# Values estimated by a neural network (not calculations)

## Nd₂O₂S (neodymium oxysulfide) (P3̄m1, #164)
ML-DFT-r2SCAN results
mean electron effective mass: 0.68 m_e

## As₂CsRbS₄ (C2, #5)
ML-r2SCAN+rVV10 results
mean electron effective mass: 0.91 m_e

## Br₂Cl₄H₈N₄PdSi₆ (C2/c, #15)
ML-r2SCAN+rVV10 results
mean electron effective mass: 5.8 m_e

## Na₅O₅Sb (C2/c, #15)
ML-DFT-r2SCAN results
mean electron effective mass: 0.42 m_e

## CsBr2 (I4/mmm)
ML-r2SCAN+rVV10 results
mean electron effective mass: 1.64 m_e

## Ru3W3Te2O16 (Cm)
ML-r2SCAN+U results
mean electron effective mass: 2.61 m_e

## Cl₁₃I₁₁Rb₈Se₃Th (I4mm, #107)
ML-r2SCAN+rVV10 results
mean electron effective mass: 1.89 m_e

## C₁₅H₁₂Br₂N₂O₂ (P1̄, #2)
ML-r2SCAN+rVV10 results
mean electron effective mass: 6.6 m_e

## K2ZnF4 (C2/m)
ML-DFT-r2SCAN results
mean electron effective mass: 0.57 m_e

## MnO₁₄TiV₄ (P1̄, #2)
ML-r2SCAN+U results
mean electron effective mass: 2.48 m_e

## BiCuOSe₂Sr (P2₁/m, #11)
ML-DFT-r2SCAN results
mean electron effective mass: 0.45 m_e

## KLa₂PTe₂ (P3̄m1, #164)
ML-r2SCAN+rVV10 results
mean electron effective mass: 0.46 m_e

## Al₉O₁₉ScSi₂ (Cm, #8)
ML-DFT-r2SCAN results
mean electron effective mass: 0.75 m_e

## C₉H₆F₃IOTe (P2₁, #4)
ML-r2SCAN+rVV10 results
mean electron effective mass: 4.0 m_e

## Cs₂H₆LiRh (P3̄m1, #164)
ML-DFT-r2SCAN results
mean electron effective mass: 1.04 m_e

## BiCl₈Rb₂STa (P2₁, #4)
ML-r2SCAN+rVV10 results
mean electron effective mass: 3.9 m_e

## CaCl₆Pa (C2/m, #12)
ML-r2SCAN+rVV10 results
mean electron effective mass: 6.5 m_e

## Cs2ZrI6 (Fm-3m)
ML-r2SCAN+rVV10 results
mean electron effective mass: 1.55 m_e

## Gd₂Ni₂O₅ (Pnn2, #34)
ML-r2SCAN+U results
mean electron effective mass: 3.7 m_e

## AlIMgO₆ (P4₂nm, #102)
ML-r2SCAN+U results
mean electron effective mass: 0.45 m_e

## AgFeBr6 (R3)
ML-r2SCAN+U+rVV10 results
mean electron effective mass: 2.45 m_e

## Br₁₅Nb₂P₂Rb₃ (R3, #146)
ML-r2SCAN+rVV10 results
mean electron effective mass: 4.7 m_e

## SnCl₂ (stannous chloride) (Aea2, #41)
ML-r2SCAN+U+rVV10 results
mean electron effective mass: 0.65 m_e

## Cs₂Fe₂S₃Se (C2, #5)
ML-DFT-r2SCAN results
mean electron effective mass: 7.1 m_e